Output of a DFT surrogate (not first-principles results)

ML-r²SCAN gives Cu with Cd in solid solution (600 K) a grain boundary segregation free energy of -0.50 eV.

ML-HSE06 gives MgCd2ZnTe4 (I-4) an electronic part of the relative permittivity (εel) of 6.54.

ML-r2SCAN with HSE06 band edges predicts that a TiZn2 contact to Ge(110) (remark: this method failed a lab check) has an n-SBH of 0.46 eV.

ML-r2SCAN+rVV10 with HSE06 band edges predicts that hexagonal Zr5Ge3(0001) on top of cubic ZnS(110) (remark: this method failed a lab check) has an n-SBH of 1.01 eV.

ML-r2SCAN+rVV10 predicts that KBaInP2 (Pbcm) (temperature: 300) has an isotopically pure average lattice thermal conductivity at 300 K (r2SCAN, BTE) of 1.62 W/(m·K).

ML-r2SCAN+U predicts that Cu1 F8 In2 (C2/m) has a formation energy per atom of -2.54 eV per atom.

an ML model of the study of adsorption in HSE06+D4 (starting from r2SCAN's structures) predicts that the Ac1 Al10 Cu1 Fe2 Zr2(103) surface (I4/mmm) has a HSE06-D4 adsorption energy of OH of -1.88 eV.

ML-r2SCAN+rVV10 predicts that Dy5 S8 (F-43m) has an ωp of 1.13 eV.

ML-HSE06 gives the (110) surface of MgCd2ZnSb4 (Pc) (from the bulk band edges) an ionization energy of 4.69 eV.

an ML model of the study of adsorption in HSE06+D4 (starting from r2SCAN's structures) gives the Ga1 Sb3 Th2(001) surface (P-4m2) an E_ads(O) from HSE06+D4 of -0.85 eV.

ML-r2SCAN+rVV10 gives C8H24La2O20N4 (P1) an electron effective mass of 19.3 m_e.

ML-r2SCAN+rVV10 with HSE06 band edges gives tetragonal InGaP2(100) [zincblende (110)]/tetragonal Cu2ZnSiTe4(001) an Ev(InGaP2) - Ev(Cu2ZnSiTe4) of -0.58 eV.

ML-RPBE gives the Hf1 Ru2 Si1(102) surface (Pnma) a RPBE ΔE_ads(*S) of -2.37 eV.

ML-r²SCAN gives the As1 Cu3 Pd1(100) surface (P21/m) a work function φ of 4.73 eV.

ML-HSE06 predicts that P on S's site in SrS2 (C2/c) (remark: further charges may be stable) has a (−1/0) level relative to the valence band maximum of 1.44 eV.

ML-r2SCAN+rVV10 with HSE06 band edges gives the W(110)/ML ZrS3 junction (remark: this method failed a lab check) an n-SBH of -0.04 eV.

ML-HSE06 on a learned potential's paths predicts that migration of the Be vacancy in Be1 Hg1 S2 (Pmc21) (ion charge: 2, path: the easiest) has a barrier height for migration of 1.34 eV.

an ML model of a dielectric-dependent hybrid with spin–orbit coupling gives the CaHfO3/BaxPb1−xHfO3 (x = 0.5) heterojunction, (001) orientation, at the in-plane lattice constant of Ba0.5Pb0.5TiO3 (remark: this method failed a lab check) an Ev(CaHfO3) - Ev(Ba0.5Pb0.5HfO3) of -0.82 eV.

ML-r²SCAN gives the (010) surface of MnP4 (Cc) an ionization energy of 5.13 eV.

ML-r²SCAN predicts that an YH2 contact to GaAs(001) has an energy per unit interface area of -0.43 J m-2.

ML-r2SCAN+rVV10 predicts that two-layer MnSiSe3 (remark: this method failed a lab check) has a reversible work of separation per unit interface area of 0.262 J m-2.

ML-HSE06 with spin–orbit coupling gives In0.125Al0.875Sb/InSb on InP(001) (remark: this method failed a lab check) an Ev(In0.125Al0.875Sb) - Ev(InSb) of -0.61 eV.

ML-r2SCAN+rVV10 gives Sb1 Sn4 Ta1 (Pmmm) an ωp of 5.75 eV.

ML-r2SCAN+rVV10 gives Ba2 Ga1 Ge1 P1 (P21/m) (at a temperature of 300 K) an isotopically pure lattice thermal conductivity of 2.10 W/(m·K).